Neural-network predictions for possibly hypothetical materials:

single-layer ZrS3 supported on Ga(010) by ML-r2SCAN+rVV10 -> unrelaxed interfacial cleavage energy 0.88 J/m2